trigonal Ta2C (0001)/M'-GdTaO4 (001) by ML-r2SCAN+rVV10 with HSE06 band edges (remark: this method failed a lab check; 4f levels left out) → electron barrier 1.4 eV